Output of a DFT surrogate for real and hypothetical materials (not simulated directly).

Cs₂HF₄ (P4/mmm, no. 123) by ML-r2SCAN shifted to the HSE06 gap -> direct absorption onset at α = 10 μm⁻¹ 4.70 eV
ScTlAs₂Se₇ (C2, no. 5) by ML-r2SCAN+rVV10 shifted to the HSE06 gap -> direct absorption onset at α = 10 μm⁻¹ 2.28 eV